# Output of a DFT surrogate for known or invented materials

CaNi2P2O8 [#148] | ML-r²SCAN+U | incompressibility 99 GPa